Surrogate-model predictions for real and hypothetical materials.

At the ML-r²SCAN level, La5 Pb3 S1 (P63/mcm) shows a product of resistivity and mean free path of 69 ×10⁻¹⁶ Ω m².
According to ML-r²SCAN, Ge2 Mn1 (Fm-3m) has a product of resistivity and mean free path of 14.1 ×10⁻¹⁶ Ω m².
At the ML-r²SCAN level, Hf5 La1 N3 (R3m) shows a product of resistivity and mean free path of 21.5 ×10⁻¹⁶ Ω m².
According to ML-r²SCAN, Al3Cu6AgB (C2/m) has a product of resistivity and mean free path of 13.2 ×10⁻¹⁶ Ω m².